Estimates for ideal, clean interfaces

At the ML-r2SCAN+rVV10 level, Pm-3m ScF3(100) on I4/mmm BaO2(001) shows a separation work of 0.4 J/m².